Q: What does ML-r2SCAN+U+rVV10 give for MnBr2Cl [Pnna]?
A: The ħω_p is 1.22 eV.

Task: estimate the ML-r2SCAN+rVV10 result for Ti7MoN8 [Fm-3m].
Answer: ħω_p 5.57 eV

Q: What does ML-DFT (r2SCAN) give for Ca2Al3Sn10 [P4mm]?
A: The ħω_p is 4.40 eV.

Q: What does ML-DFT (r2SCAN) give for HfNbBi2 [P4mm]?
A: The intraband plasma energy at the r2SCAN level is 4.10 eV.

Task: estimate the ML-DFT (r2SCAN) result for Sc2PtRhIn4 [Amm2].
Answer: ħω_p 3.97 eV

Task: estimate the ML-DFT (r2SCAN) result for NiCu4ZnAl2 [P4/mmm].
Answer: ħω_p 7.54 eV

Q: What does ML-DFT (r2SCAN) give for Sc2RhCuIn4 [Amm2]?
A: The ħω_p is 3.54 eV.

Task: estimate the ML-r2SCAN, from the Fermi surface result for Y2TaPt6 [P4/mmm].
Answer: ⟨ħω_p⟩ 3.70 eV

Q: What does ML-DFT (r2SCAN) give for Ti2ScPd4Si3 [P-4m2]?
A: The ħω_p is 2.50 eV.

Q: What does ML-DFT (r2SCAN) give for SmAg4Cd2 [I4/mmm]?
A: The ħω_p is 4.91 eV.

Task: estimate the ML-DFT (r2SCAN) result for Ba4Au2N [R-3m].
Answer: ħω_p 2.14 eV

Task: estimate the ML-DFT (r2SCAN) result for AlNbRh2 [P4/mmm].
Answer: ħω_p 6.24 eV

Task: estimate the ML-DFT (r2SCAN) result for Sr2GaNbS5 [Cmc21].
Answer: ħω_p 1.21 eV

Q: What does ML-DFT (r2SCAN) give for Ti2Cu9Fe [P2/c]?
A: The ħω_p is 2.80 eV.

Task: estimate the ML-DFT (r2SCAN) result for V3Fe2Pt3 [Immm].
Answer: ħω_p 3.59 eV

Task: estimate the ML-DFT (r2SCAN) result for Y3PdCo2InP2 [Amm2].
Answer: ħω_p 2.01 eV